formula; symmetry; case; functional; remark; result
ordered Ga0.25Al0.75Sb; No. 215; Mg_{Al} defect, under the most favorable growth conditions for the defect; ML-r2SCAN+rVV10 with HSE06 band edges; further charges may be stable; defect formation enthalpy with the Fermi energy at midgap 0.42 eV
PbHgP14; No. 62; O_{P} defect, under the most favorable growth conditions for the defect; ML-r2SCAN with HSE06 band edges; further charges may be stable; defect formation enthalpy with the Fermi energy at midgap 1.51 eV
ScSmO3; P3m1; Sc vacancy, in the growth that favours it most; ML-r2SCAN with HSE06 band edges; further charges may be stable; defect formation enthalpy with the Fermi energy at midgap 0.35 eV
trigonal trimagnesium diantimonide; -; S_{i} defect, under the most favorable growth conditions for the defect; ML-r2SCAN+rVV10 with HSE06 band edges; further charges may be stable; defect formation enthalpy with the Fermi energy at midgap 1.84 eV
ordered ZnSiAs0.5P1.5; No. 5; Li_{Zn} defect; an ML model of the study of a defect (r2SCAN, against HSE06's band edges); further charges may be stable; defect formation enthalpy at mid-gap EF under the growth conditions most favourable to the defect 0.41 eV
In2Ba4Te2Se5; No. 127; Rb_{Ba} defect; an ML model of the study of a defect (r2SCAN+rVV10, against HSE06's band edges, with one trapped carrier's self-interaction removed); further charges may be stable; defect formation enthalpy at mid-gap EF under the growth conditions most favourable to the defect -0.14 eV
Cs2Te3; Cmc21; F on Te's site, in the growth that favours it most; ML-r2SCAN+rVV10 with HSE06 band edges; further charges may be stable; defect formation enthalpy with the Fermi energy at midgap 0.99 eV
silver aluminium oxide (AgAlO2); No. 166; Zr_{Al} defect; an ML model of the study of a defect (r2SCAN+rVV10, against HSE06's band edges); further charges may be stable; defect formation enthalpy at mid-gap EF under the growth conditions most favourable to the defect 2.07 eV
Cu2CdGeS4; Pmn21; In on Cd's site, in the growth that favours it most; ML-r2SCAN with HSE06 band edges; further charges may be stable; defect formation enthalpy with the Fermi energy at midgap 0.44 eV
Al2Zn2PN5; No. 4; Ga_{i} defect, under the most favorable growth conditions for the defect; ML-r2SCAN+rVV10 with HSE06 band edges; further charges may be stable; defect formation enthalpy with the Fermi energy at midgap 6.46 eV
Bi2Se3; Pnma; C on Bi's site, in the growth that favours it most; ML-r2SCAN+rVV10 with HSE06 band edges; further charges may be stable; defect formation enthalpy with the Fermi energy at midgap 2.83 eV
MgCdSe2; P-4m2; interstitial Cu, in the growth that favours it most; ML-r2SCAN+rVV10 with HSE06 band edges; further charges may be stable; defect formation enthalpy with the Fermi energy at midgap 0.85 eV